Within ML-DFT-r2SCAN, a dilute Mg solute in Fe in Pm-3n is found to have a solution energy relative to the elemental solute of 1.0 eV.